* Mg<sub>2</sub>ZnCd<sub>3</sub>Te<sub>6</sub> (space group P2<sub>1</sub>): ML-r2SCAN+rVV10 heat of formation -0.68 eV per atom
* In2TeMo12Se3S12 (space group Cmmm): ML-DFT (r2SCAN) (remark: without LO-TO splitting) highest Γ-point phonon frequency 430 cm-1
* La<sub>2</sub>(CN<sub>2</sub>)<sub>3</sub> (space group P2), In<sub>La</sub> center: ML-r2SCAN with HSE06 band edges (remark: further charges may be stable) transition level ε(0/-1) measured from the VBM 2.85 eV
* Mn3F8 (space group Cmmm): ML-r2SCAN+U predicted bandgap 0.41 eV